{"compound": "triclinic Cr5Sn10Cl24F36", "space_group": "P-1", "method": "ML-r2SCAN+rVV10 and HSE06", "static relative permittivity": 5.52}
{"compound": "monoclinic U2FeGe2B2RuO12", "space_group": "P2/m", "method": "ML-r2SCAN+U", "static relative permittivity": 16.2}
{"compound": "orthorhombic SnS (stannous sulfide)", "space_group": "Pnma", "method": "ML-r2SCAN and r2SCAN+rVV10", "static relative permittivity": 27.7}
{"compound": "orthorhombic CaAg2SiTe4", "space_group": "I222", "method": "ML-r2SCANh", "static relative permittivity": 17.0}
{"compound": "orthorhombic MgH2 (magnesium dihydride)", "space_group": "Ibam", "method": "ML-r²SCAN", "static relative permittivity": 7.4}
{"compound": "monoclinic CaYSiO4F", "space_group": "C2/c", "method": "ML-r²SCAN", "static relative permittivity": 13.0}
{"compound": "Sr2B5O9Cl·H2O", "space_group": "P1", "method": "ML-r²SCAN", "static relative permittivity": 8.5}
{"compound": "orthorhombic Dy2HfNbO6", "space_group": "Pnma", "method": "ML-r2SCAN+U and HSE06", "static relative permittivity": 19.9}
{"compound": "rhombohedral Mn3MoO6", "space_group": "R-3", "method": "ML-r2SCAN+U, with HSE06's ε∞", "static relative permittivity": 36.6}
{"compound": "Lu3IrCO9", "space_group": "P21", "method": "ML-r2SCAN, with HSE06's ε∞", "static relative permittivity": 13.4}
{"compound": "monoclinic Na4Nd3SmSn8O24", "space_group": "C2/c", "method": "ML-r²SCAN", "static relative permittivity": 16.2}
{"compound": "CdGeSe3", "space_group": "C2221", "method": "ML-r2SCAN and r2SCAN+rVV10", "static relative permittivity": 10.2}